Rough figures, taken from calculations and perturbed at random.

Within the approximate PBE0 approximation, the binding energy (positive if they attract) (F_O(+1) + Ti_Al(+1) → F_O–Ti_Al(+2)) for a Ti-for-Al substitution adjacent to a F-for-O substitution in corundum (aluminium oxide) takes the value -0.6 eV.
The approximate DFT (r2SCAN) data give the binding energy (positive if they attract) (Nb_Zr(+1) + v_Zr(-4) → Nb_Zr–v_Zr(-3)) for a Zr monovacancy adjacent to a Nb-for-Zr substitution in monoclinic zirconium oxide (remark: v_Zr can rearrange into a lower defect) as 1.13 eV.
The approximate DFT (r2SCAN) number for the binding energy (positive if they attract) (v_Hf(-2) + v_O(+2) → v_Hf–v_O(0)) of an O monovacancy adjacent to a Hf monovacancy in monoclinic hafnium dioxide (remark: the host may rearrange around v_Hf–v_O(0); the host may rearrange around v_Hf(-2)) is 2.41 eV.
Applied to a vacancy of O next to interstitial H in cubic Sc2O3 (Ia-3), approximate PBE0 gives the binding energy (positive if they attract) (v_O(0) + H_i(-1) → v_O–H_i(-1)) as 0.29 eV.
The value we adopt for the approximate hybrid DFT (HSE06) binding energy (positive if they attract) (Cl_Te(+1) + Ga_Cd(+1) → Cl_Te–Ga_Cd(+2)) of a Ga-for-Cd substitution adjacent to a Cl-for-Te substitution in cadmium telluride (CdTe) is about -0.2 eV.
With approximate DFT (r2SCAN), the binding energy (positive if they attract) (Sr_La(-1) + v_O(+2) → Sr_La–v_O(+1)) for an O monovacancy adjacent to a Sr-for-La substitution in hexagonal lanthanum(III) oxide (P-3m1, #164) is 0.4 eV.
At the approximate DFT (r2SCAN) level, the binding energy (positive if they attract) (v_C(+2) + v_C(+2) → v_C–v_C(+4)) for a vacancy of C next to a vacancy of C in 3C-SiC (F-43m) is -1.2 eV.
[approximate hybrid DFT (HSE06)] The binding energy (positive if they attract) (Fermi level at the valence band's top) for a Sn-for-In substitution adjacent to a Si-for-In substitution in CuAu-type In0.5Ga0.5As (modeled as an ordered alloy) is -0.1 eV.
Here the binding energy (positive if they attract) (Zn_In(0) + H_i(+1) → Zn_In–H_i(+1)) for H at an interstitial site adjacent to a Zn-for-In substitution in bixbyite indium sesquioxide (Ia-3, #206) is given by approximate DFT (r2SCAN) as 0.11 eV.
The approximate DFT (r2SCAN) number for the binding energy (positive if they attract) (Mg_Al(-1) + N_O(+4) → Mg_Al–N_O(+3)) of a N-for-O substitution adjacent to a Mg-for-Al substitution in rhombohedral lanthanum aluminum oxide is about 0.65 eV.
Next is a N self-interstitial adjacent to an In-for-Ga substitution in gallium(III) nitride (GaN), where approximate hybrid DFT (HSE06) puts the binding energy (positive if they attract) (Fermi level at the valence band's top) at -0.27 eV.
Going by approximate hybrid DFT (HSE06), the binding energy (positive if they attract) (v_O(+1) + v_O(+2) → v_O–v_O(+3)) for a vacancy of O next to a vacancy of O in hexagonal La2O3 (P-3m1) should be -0.26 eV.
When a Si-for-Zn substitution adjacent to a Mg-for-Zn substitution in zinc(II) oxide (ZnO) is treated with approximate hybrid DFT (HSE06), the binding energy (positive if they attract) (Fermi level at mid-gap) is 0.0 eV.
Evaluating the binding energy (positive if they attract) (Fermi level at the host's own trapped hole's level) for H at an interstitial site adjacent to an Y-for-Ti substitution in anatase titania (remark: the host may rearrange around Y_Ti(+1)) with approximate hybrid DFT (HSE06) gives about 0.0 eV.
With the approximate PBE0 functional, the binding energy (positive if they attract) (Mg_Si(-2) + Mg_Si(-2) → Mg_Si–Mg_Si(-4)) for Mg on Si's site next to Mg on Si's site in α-quartz SiO2 (P3221) (remark: Mg_Si–Mg_Si(-4) may not be converged; Mg_Si–Mg_Si can rearrange into a lower defect) works out to -2.81 eV.
